Rough figures, taken from calculations and perturbed at random.

The approximate r²SCAN+rVV10 with HSE06 band edges functional places the hole barrier for a RhSi (110) contact to InGaAs2 (112) [zincblende (110)] (remark: this method failed a lab check: a barrier's change between two metals on one substrate) at 0.3 eV.
Result for an O-site vacancy paired with Lu replacing Hf in m-HfO2, approximate r²SCAN level, binding energy (positive if they attract) (Lu_Hf(-1) + v_O(+2) → Lu_Hf–v_O(+1)): 0.79 eV.
If you need the segregation energy (from the interior of In0.5Al0.5As) for sulfur occupying the arsenic site at the boundary between the In0.5Al0.5As layer and the underlying In0.5Ga0.5As(001) (sheet concentration of 1.44×10¹⁴ atoms/cm²), approximate r²SCAN gives about 0.0 eV.
Approximate r²SCAN puts the solute-vacancy binding energy (positive if they attract) for Au-vacancy-assisted migration of Au-site Nb in fcc Au at about 0.19 eV.
As for BeS (110) on a CdP2 (010) substrate, the valence offset (film less substrate) with approximate r²SCAN+rVV10 with HSE06 band edges comes out at about -2.65 eV.
For C in place of Si at the interface of GaP on Si(001) (1.69×10¹⁴ per cm²), the approximate HSE06 shift of the band offsets (GaP less Si) is 0.0 eV.
Within approximate r²SCAN (VASP, relaxed), the segregation energy from the bulk for substitutional As on Si site 1 (1 Ti and 4 Si neighbors) in layer 2 of the a-Ti0.50Si0.50/Si interface (sample 11) comes to about -0.4 eV.
The shift of the electron barrier for Al for Si in plane 2 (site 1, with 2 Ge and 2 Si as neighbours) at a contact of amorphous Ti0.33(Si,Ge)0.67 on Si0.5Ge0.5, sample 3, according to approximate HSE06 + spin-orbit coupling, is about 0.43 eV.
Result for a vertical WTe2/TiNBr heterostructure of monolayers (remark: unreliable, as it has next to no gap), approximate r²SCAN+rVV10 with HSE06 band edges level, electron barrier from the lower sheet into the upper: about 0.6 eV.
We report the approximate r²SCAN+rVV10 with HSE06 band edges electron barrier for a Pt (111) contact to Te2O5 (001) (remark: this method failed a lab check: a barrier's change between two metals on one substrate) as about 0.84 eV.
If you need the conduction band offset (In0.5Al0.5As less InP) for the In0.5Al0.5As-on-InP(001) heterointerface, approximate r²SCAN gives 0.23 eV.
With approximate r²SCAN (VASP, relaxed, force limit: 0.01), the shift of the electron barrier for substitutional Ga on Si site 1 (2 Ge and 2 Si neighbors) in layer 4 of the a-Ti0.50(Si,Ge)0.50/Si0.5Ge0.5 interface (sample 14) is about 0.6 eV.
